Surrogate-model predictions for possibly hypothetical materials (not first-principles results)

[ML-r2SCAN+U] Zn2PdF8 (zinc palladium fluoride) (C2/m, #12): vibrational free energy (100 K) = 50.9 meV/atom